Surrogate-model predictions

According to ML-r2SCAN+rVV10, Zr5Si3(10-10) with a hafnium(10-11) overlayer has a work of separation per unit area of 3.7 J/m^2.

At the ML-r2SCAN+rVV10 level, tantalum diboride (0001) with an iridium(100) overlayer shows a work of separation per unit area of 7.2 J/m^2.

At the ML-r2SCAN+rVV10 level, niobium(110) with an YAg(100) overlayer shows a work of separation per unit area of 2.8 J/m^2.

According to ML-r2SCAN+rVV10, gallium arsenide (110) with a LaRh(010) overlayer (remark: this method failed a lab check: work of separation) has a work of separation per unit area of 1.4 J/m^2.

At the ML-r2SCAN+rVV10 level, VNi3(101) with a molybdenum disilicide (101) overlayer shows a work of separation per unit area of 4.7 J/m^2.

At the ML-r2SCAN+rVV10 level, tin dioxide (100) with a Ti3B4(001) overlayer (remark: this method failed a lab check: work of separation) shows a work of separation per unit area of 3.8 J/m^2.

At the ML-r2SCAN+rVV10 level, I4/mmm ZrAl3(001) on R-3m B6P(10-11) (remark: this method failed a lab check: work of separation) shows a work of separation per unit area of 2.7 J/m^2.

At the ML-r2SCAN+rVV10 level, HoHg(100) with a chromium(100) overlayer shows a work of separation per unit area of 2.6 J/m^2.

According to ML-r2SCAN+rVV10, Fm-3m Ag(100) on Pnma Ca3SiO(001) (remark: this method failed a lab check: work of separation) has a work of separation per unit area of 1.2 J/m^2.

According to ML-r2SCAN+rVV10, LaAsTe(001) with a Si3Ge(112) [diamond structure (110)] overlayer has a work of separation per unit area of 1.2 J/m^2.

According to ML-r2SCAN+rVV10, barium bismuthate (10-1) with a zinc orthostannate (010) [spinel (110)] overlayer has a work of separation per unit area of 1.6 J/m^2.

According to ML-r2SCAN+rVV10, RuIn3(101) with a rhodium monotelluride (10-10) overlayer (remark: this method failed a lab check: work of separation) has a work of separation per unit area of 1.9 J/m^2.

At the ML-r2SCAN+rVV10 level, hafnium triselenide (001) with a SrTiN2(001) overlayer shows a work of separation per unit area of 0.8 J/m^2.

According to ML-r2SCAN+rVV10, P63mc BeO(11-20) on Fddd RuGa2(010) has a work of separation per unit area of 0.5 J/m^2.

At the ML-r2SCAN+rVV10 level, PdCu3(100) with a lanthanum antimonide (100) overlayer shows a work of separation per unit area of 2.1 J/m^2.

According to ML-r2SCAN+rVV10, monoclinic gallium oxide (100) with a vanadium monoboride (010) overlayer (remark: this method failed a lab check: work of separation) has a work of separation per unit area of 2.9 J/m^2.

According to ML-r2SCAN+rVV10, cobalt monogermanide (001) with a SrPd2(100) overlayer has a work of separation per unit area of 2.9 J/m^2.

At the ML-r2SCAN+rVV10 level, LiAlGe(110) with a scandium monogermanide (010) overlayer (remark: this method failed a lab check: work of separation) shows a work of separation per unit area of 1.5 J/m^2.

At the ML-r2SCAN+rVV10 level, molybdenum disilicide (110) with a trinickel boride (010) overlayer shows a work of separation per unit area of 4.9 J/m^2.

According to ML-r2SCAN+rVV10, ScPtSb(100) with a nickel diantimonide (010) overlayer (remark: this method failed a lab check: work of separation) has a work of separation per unit area of 1.3 J/m^2.

At the ML-r2SCAN+rVV10 level, boron arsenide (100) with a TaMoN(001) overlayer (remark: this method failed a lab check: work of separation) shows a work of separation per unit area of 1.6 J/m^2.

At the ML-r2SCAN+rVV10 level, Cu2CdGeTe4(001) with a silicon(100) overlayer shows a work of separation per unit area of 1.3 J/m^2.

At the ML-r2SCAN+rVV10 level, actinium(100) with a CuMnAs(001) overlayer shows a work of separation per unit area of 2.5 J/m^2.

At the ML-r2SCAN+rVV10 level, Nb3Pt(111) with a Nb4AlC3(0001) overlayer shows a work of separation per unit area of 4.1 J/m^2.

At the ML-r2SCAN+rVV10 level, ilmenite-type calcium stannate (0001) with a niobium gallium carbide (0001) overlayer (remark: this method failed a lab check: work of separation) shows a work of separation per unit area of 2.1 J/m^2.

According to ML-r2SCAN+rVV10, PdCoO2(01-12) with a Co2FeAl(111) overlayer has a work of separation per unit area of 2.7 J/m^2.

According to ML-r2SCAN+rVV10, P6/mmm CoSn(0001) on I4/mmm In(101) has a work of separation per unit area of 2.4 J/m^2.

At the ML-r2SCAN+rVV10 level, LaCuO3(01-12) with a tetrapalladium sulfide (110) overlayer shows a work of separation per unit area of 2.6 J/m^2.

According to ML-r2SCAN+rVV10, P63/mmc NiSb(10-11) on Cmcm YGe(010) has a work of separation per unit area of 2.6 J/m^2.

According to ML-r2SCAN+rVV10, gold(111) on top of fluorite-structured thorium dioxide (111) (remark: this method failed a lab check: a work of adhesion's change between two substrates) has an interface separation energy of 0.7 J/m^2.

According to ML-r2SCAN+rVV10, titanium aluminum carbide 312 (0001) with a Nb3Au(100) overlayer has a work of separation per unit area of 4.4 J/m^2.

At the ML-r2SCAN+rVV10 level, Fe3Al2Si4(001) with a dysprosium dihydride (111) overlayer shows a work of separation per unit area of 2.5 J/m^2.